rhombohedral Co1 F6 Ge1 (space group R-3) | ML-r²SCAN+U | electron effective mass mn* (density of states): 15.1 m0
monoclinic Cl4 F2 Ge1 K2 (space group C2/m) | ML-r²SCAN+rVV10 | electron effective mass mn* (density of states): 0.67 m0
rhombohedral Cl6 Cu2 Rb1 Sb1 (space group R-3) | ML-r²SCAN+rVV10 | electron effective mass mn* (density of states): 1.53 m0
Cs2CoCl5 (space group Imm2) | ML-r²SCAN+U+rVV10 | electron effective mass mn* (density of states): 12.3 m0
monoclinic K1 Sc1 Se1 Te1 (space group P2_1/c) | ML-r²SCAN+rVV10 | electron effective mass mn* (density of states): 1.94 m0
orthorhombic potassium tin actinium selenide KSnAcSe3 (space group Cmcm) | ML-r²SCAN+rVV10 | electron effective mass mn* (density of states): 1.09 m0
Tl2Ti3W(AsO4)6 (space group P1) | ML-r²SCAN+U | electron effective mass mn* (density of states): 9.3 m0
monoclinic sodium gallium amide (space group P2_1/c) | ML-r²SCAN+rVV10 | electron effective mass mn* (density of states): 0.46 m0
KGeSb (space group P63mc) | ML-r²SCAN+rVV10 | electron effective mass mn* (density of states): 0.39 m0
rhombohedral Al1 Ca1 H1 O5 Pd1 (space group R3) | ML-DFT-r2SCAN | electron effective mass mn* (density of states): 3.9 m0
monoclinic sodium metaaluminate (space group Pc) | ML-r²SCAN+rVV10 | electron effective mass mn* (density of states): 0.46 m0
monoclinic Cd2 Na2 O6 Te1 (space group C2/m) | ML-DFT-r2SCAN | electron effective mass mn* (density of states): 0.36 m0